amorphous SiO2/HfO2 with an oxide layer of Ag was studied in ML-r²SCAN (remark: a learned potential made the glass; this method failed a lab check; the HfO2 is largely crystalline), where its change in threshold voltage equals -0.945 V.
Within ML-r²SCAN, amorphous SiO2/HfO2 with a mixed-oxide dipole layer (75% Sn, 25% Ra) (remark: a learned potential made the glass; this method failed a lab check; the HfO2 is largely crystalline) is found to have a change in threshold voltage of -0.422 V.
Within ML-r²SCAN, amorphous SiO2/HfO2 with a mixed-oxide dipole layer (75% Cs, 25% Bi) (remark: a learned potential made the glass; this method failed a lab check; the HfO2 is largely crystalline) is found to have a change in threshold voltage of -1.949 V.
Within ML-r²SCAN, amorphous SiO2/HfO2 with an oxide layer of 50% B and 50% Sm (remark: a learned potential made the glass; this method failed a lab check; the HfO2 is largely crystalline) is found to have a change in threshold voltage of -0.336 V.
amorphous SiO2/HfO2 with an oxide layer of 50% Mg and 50% Zr, at 3.6×10¹⁴ cations/cm² was studied in ML-r²SCAN (remark: a learned potential made the glass; this method failed a lab check; the HfO2 is largely crystalline), where its change in threshold voltage equals -0.186 V.
amorphous SiO2/HfO2 with an oxide layer of 75% Nd and 25% Lu was studied in ML-r²SCAN (remark: a learned potential made the glass; this method failed a lab check; the HfO2 is largely crystalline), where its change in threshold voltage equals -0.497 V.
Within ML-r²SCAN, amorphous SiO2/HfO2 with a mixed-oxide dipole layer (75% Yb, 25% Ag) (remark: a learned potential made the glass; this method failed a lab check; the HfO2 is largely crystalline) is found to have a change in threshold voltage of -0.593 V.
Within ML-r²SCAN, amorphous SiO2/HfO2 with a dipole layer of Ra oxide (remark: a learned potential made the glass; this method failed a lab check; the HfO2 is largely crystalline) is found to have a change in threshold voltage of -1.120 V.
Within ML-r²SCAN, amorphous SiO2/HfO2 with a mixed-oxide dipole layer (75% Sr, 25% Pb) (remark: a learned potential made the glass; this method failed a lab check; the HfO2 is largely crystalline) is found to have a change in threshold voltage of -1.155 V.
an amorphous SiO2–HfO2 dielectric stack whose Be–In–O interlayer contains 3.6×10¹⁴ cations per square centimetre (50% Be and 50% In) was studied in ML-r²SCAN (remark: a learned potential made the glass; this method failed a lab check; the HfO2 is largely crystalline), where its change in threshold voltage equals -0.038 V.
Within ML-r²SCAN, an amorphous SiO2–HfO2 dielectric stack whose tungsten oxide interlayer contains 3.6×10¹⁴ cations per square centimetre (remark: a learned potential made the glass; this method failed a lab check; the HfO2 is largely crystalline) is found to have a change in threshold voltage of -0.222 V.
amorphous SiO2/HfO2 with a mixed-oxide dipole layer (50% La, 50% Li) was studied in ML-r²SCAN (remark: a learned potential made the glass; this method failed a lab check; the HfO2 is largely crystalline), where its change in threshold voltage equals -0.793 V.
amorphous SiO2/HfO2 with a mixed-oxide dipole layer (75% Gd, 25% Tl) was studied in ML-r²SCAN (remark: a learned potential made the glass; this method failed a lab check; the HfO2 is largely crystalline), where its change in threshold voltage equals -0.635 V.
amorphous SiO2/HfO2 with an oxide layer of 75% Sr and 25% Ga was studied in ML-r²SCAN (remark: a learned potential made the glass; this method failed a lab check; the HfO2 is largely crystalline), where its change in threshold voltage equals -0.889 V.
amorphous SiO2/HfO2 with an oxide layer of 50% Be and 50% W was studied in ML-r²SCAN (remark: a learned potential made the glass; this method failed a lab check; the HfO2 is largely crystalline), where its change in threshold voltage equals 0.010 V.
amorphous SiO2/HfO2 with a mixed-oxide dipole layer (50% Nb, 50% Na) was studied in ML-r²SCAN (remark: a learned potential made the glass; this method failed a lab check; the HfO2 is largely crystalline), where its change in threshold voltage equals -1.022 V.
amorphous SiO2/HfO2 with a mixed-oxide dipole layer (75% Ti, 25% Mg) was studied in ML-r²SCAN (remark: a learned potential made the glass; this method failed a lab check; the HfO2 is largely crystalline), where its change in threshold voltage equals -0.132 V.
amorphous SiO2/HfO2 with a dipole layer of Nb oxide was studied in ML-r²SCAN (remark: a learned potential made the glass; this method failed a lab check; the HfO2 is largely crystalline), where its change in threshold voltage equals -0.238 V.
Within ML-r²SCAN, amorphous SiO2/HfO2 with a mixed-oxide dipole layer (75% Po, 25% Tl) (remark: a learned potential made the glass; this method failed a lab check; the HfO2 is largely crystalline) is found to have a change in threshold voltage of -0.918 V.
Within ML-r²SCAN, amorphous SiO2/HfO2 with a mixed-oxide dipole layer (75% Gd, 25% Sn) (remark: a learned potential made the glass; this method failed a lab check; the HfO2 is largely crystalline) is found to have a change in threshold voltage of -0.359 V.
Within ML-r²SCAN, amorphous SiO2/HfO2 with a mixed-oxide dipole layer (75% V, 25% Mo) (remark: a learned potential made the glass; this method failed a lab check; the HfO2 is largely crystalline) is found to have a change in threshold voltage of -0.239 V.
amorphous SiO2/HfO2 with an oxide layer of Th was studied in ML-r²SCAN (remark: a learned potential made the glass; this method failed a lab check; the HfO2 is largely crystalline), where its change in threshold voltage equals -0.413 V.
amorphous SiO2/HfO2 with an oxide layer of Pa, at 3.6×10¹⁴ cations/cm² was studied in ML-r²SCAN (remark: a learned potential made the glass; this method failed a lab check; the HfO2 is largely crystalline), where its change in threshold voltage equals -0.213 V.
amorphous SiO2/HfO2 with a mixed-oxide dipole layer (75% Li, 25% Sm) was studied in ML-r²SCAN (remark: a learned potential made the glass; this method failed a lab check; the HfO2 is largely crystalline), where its change in threshold voltage equals -0.779 V.